Estimated by a model fitted to DFT

1. Ge, barium substitutional neighboring a vanadium substitutional: surrogate HSE06 (remark: shallow levels aren't counted) transition level ε(+/-) measured down from the CBM 0.42 eV
2. HfZrO4 (Pc), iron in place of one hafnium atom next to a La_Hf substitution, an ordered alloy: ML-HSE06 (remark: shallow levels aren't counted) -3/-4 thermodynamic level below the CBM 0.16 eV
3. hexagonal La2O3, nearest-neighbor pair of interstitial Cu and Zr at a La site: estimated HSE06 (remark: shallow levels aren't counted) depth of the 0/-2 level below the CBM 0.41 eV
4. monoclinic ZrO2, empty Zr lattice site adjacent to the Zn-on-Zr substitution: surrogate HSE06 (remark: shallow levels aren't counted) depth of the -2/-4 level below the CBM 2.89 eV
5. 4H-SiC (P63mc), Sc on Si's site next to interstitial Cu: estimated HSE06 (remark: shallow levels aren't counted) transition level below conduction band (+1/0) 2.95 eV
6. rock-salt MgO, nearest-neighbour configuration of Cl on the O sublattice and one H atom in an interstitial position: ML-estimated HSE06 (remark: shallow levels aren't counted) transition level below conduction band (+2/0) 2.14 eV
7. monoclinic hafnium oxide (P2_1/c), defect pair of a vanadium interstitial defect and a Cu interstitial defect: estimated HSE06 (remark: shallow levels aren't counted) (3+/4+) CTL below the CBM 3.38 eV
8. silicon, Pd_Si-Sb_Si pair: estimated HSE06 (remark: shallow levels aren't counted) distance of the 0/-1 level below the conduction band 0.13 eV